Neural-network predictions for materials that may not exist.

Calculations on the (11-1) surface of Y4AlTe3 in P2/c with ML-r²SCAN yield a surface energy of 0.61 J/m2.

With ML-r²SCAN, we obtain for the (111) surface of FeRh3 in Pm-3m a work function of 4.94 eV.

Calculations on amorphous Al0.6Mg0.4O1.3 on monolayer MoSe2 with ML-r2SCAN with hybrid band edges (remark: a learned potential made the glass; this method failed a lab check) yield an electron barrier of 2.30 eV.

Calculations on intermetallic NdPt3Ga2 in P6/mmm with ML-r²SCAN yield a bulk modulus of 165 GPa.